To the reader: each result here is what a machine-learned model estimates the named functional would give, not a calculation or measurement. Some random noise has been added.

ML-predicted HSE06 puts the neutral-pair binding energy for SiGe, ordered as zinc blende (the real alloy is random) with As on the Ge sublattice sitting right next to the N_Si substitutional defect at about 1.4 eV.
The binding energy (cost of moving the two defects far apart, all species neutral) obtained with ML-predicted HSE06 for Cu on a host lattice site adjacent to the Mo-on-Ge substitution in Ge is 0.46 eV.
In the ML-predicted r2SCAN description of interstitial Nb in the interfacial region of NbSi2/Ge(110) (remark: an idealized interface), the segregation energy (negative when the best interface site is more stable than a site inside the semiconductor) is -3.0 eV.
The ML-predicted HSE06 data give the binding energy (energy released when two neutral defects form a neutral pair) for the Ni adatom paired with Mo occupying one W site at nearest-neighbour distance in monolayer WS2 as 1.9 eV.
What does ML-predicted HSE06 give for the defect-pair binding energy (all species neutral, positive for attraction) of C (Fd-3m) containing interstitial vanadium and the Zr_i defect as nearest neighbours? 5.6 eV.
The table lists the ML-predicted HSE06 pair binding energy (neutral charge states, negative if unbound) for Ta occupying one Ge site next to a single B interstitial in Ge as 1.6 eV.
For the Sr(001)/litharge-type SnO(001) junction incorporating 10.4 atoms/nm² of Cl (remark: this method failed a lab check: a work of adhesion's change between two substrates), the relaxed separation energy per unit area at the ML-predicted r2SCAN+rVV10 level of theory is 0.5 J/m2.
In the ML-predicted HSE06 description of a pair of adjacent defects in monoclinic ZrO2 comprising S on the O sublattice and Se substituting for O, the pairing energy (isolated neutral defects minus neutral pair, positive if bound) is -0.15 eV.
